- AlTa3O9 (Pmc21), (210) surface, from the bulk band edges: ML-DFT-r2SCAN E_vac − E_VBM 8.0 eV
- triclinic Ba3MgGa4Ag4Te3Se9 (12-2) (P-1), from the bulk band edges: ML-DFT-HSE06 E_vac − E_VBM 5.4 eV
- BiInO3 (C2/m), (31-1) surface, from the bulk band edges: ML-DFT-HSE06 E_vac − E_VBM 6.3 eV
- monoclinic CsAg3Se2 (010) (C2/m), from the bulk band edges: ML-DFT-HSE06 E_vac − E_VBM 4.8 eV
- tetragonal SiGe2S4 (100) (I-4), from the bulk band edges: ML-DFT-HSE06 E_vac − E_VBM 6.2 eV
- monoclinic La2Cu2O5 (11-1) (C2/c), from the bulk band edges: ML-DFT-HSE06 E_vac − E_VBM 5.4 eV
- monoclinic Na2MnNpSe4 (001) (P2/m), from the bulk band edges: ML-DFT-HSE06 E_vac − E_VBM 3.7 eV
- monoclinic SmZn3P3 (32-1) (C2), from the bulk band edges: ML-DFT-r2SCAN (remark: 4f levels left out) E_vac − E_VBM 4.5 eV
- cubic PbS (lead(II) sulfide) (Fm-3m), (100) surface plane, from the bulk band edges: ML-DFT-HSE06 E_vac − E_VBM 4.4 eV
- La2ZnO4 (P-4c2), (112) surface, from the bulk band edges: ML-DFT-r2SCAN E_vac − E_VBM 4.7 eV
- La4Cu6MnTe10 (P-1), (001) surface, from the bulk band edges: ML-DFT-r2SCAN E_vac − E_VBM 4.8 eV
- monoclinic Bi2Ti2O7 (bismuth pyrotitanate) (C2/m), (110) surface plane, from the bulk band edges: ML-DFT-r2SCAN E_vac − E_VBM 6.4 eV